Estimated by a model fitted to DFT

a film of ZrPtGe (101) on BaNbO3 (100) was studied in surrogate r²SCAN+rVV10, where its ideal work of separation equals 1.96 J/m².
Fm-3m TaN(100) on Pnma CaTiO3(001) was studied in surrogate r²SCAN+rVV10 (remark: this method failed a lab check: work of separation), where its ideal work of separation equals 1.82 J/m².
Within surrogate r²SCAN+rVV10, a film of Ir2Si (100) on lanthanum fluorosulfide (101) (remark: this method failed a lab check: work of separation) is found to have an ideal work of separation of 1.82 J/m².
Within surrogate r²SCAN+rVV10, P4/nmm TaMoN(001) on P6/mmm TiB2(0001) is found to have an ideal work of separation of 3.9 J/m².
a film of hexagonal carbon (0001) on CoPt (100) was studied in surrogate r²SCAN+rVV10, where its ideal work of separation equals 1.07 J/m².
Fm-3m ScSe(100) on F-43m GaSb(100) was studied in surrogate r²SCAN+rVV10 (remark: this method failed a lab check: work of separation), where its ideal work of separation equals 0.92 J/m².
a film of scandium trialuminide (111) on YCu5 (10-10) was studied in surrogate r²SCAN+rVV10, where its ideal work of separation equals 2.7 J/m².
a film of barium orthotitanate (10-1) on Sr3BiN (110) was studied in surrogate r²SCAN+rVV10, where its ideal work of separation equals 0.94 J/m².
a film of RuAl2 (001) on ditellurium pentoxide (001) was studied in surrogate r²SCAN+rVV10, where its ideal work of separation equals 1.79 J/m².
Within surrogate r²SCAN+rVV10, a film of Nb3Te4 (10-10) on calcium pyroniobate (110) (remark: this method failed a lab check: work of separation) is found to have an ideal work of separation of 1.27 J/m².
a film of holmium monosulfide (100) on gold(I) bromide (001) was studied in surrogate r²SCAN+rVV10 (remark: this method failed a lab check: work of separation), where its ideal work of separation equals 0.76 J/m².
Pm-3m SrTl(110) on P-3m1 CaZn2As2(10-11) was studied in surrogate r²SCAN+rVV10 (remark: this method failed a lab check: work of separation), where its ideal work of separation equals 0.85 J/m².